Machine-learning estimates, not calculations

formula; method; work of separation [J/m^2]
Ca3GeO(121)/CaO2(001) stack; estimated r²SCAN+rVV10; 3.03